A fitted model's guesses for possibly hypothetical materials (not simulated directly)

| crystal | space group | method | shear modulus [GPa] |
|---|---|---|---|
| orthorhombic Cu2La2O5 | Ima2 | ML-r2SCAN | 52 |
| monoclinic Ag2Na2Se4Th | C2/m | ML-r2SCAN+rVV10 | 16.3 |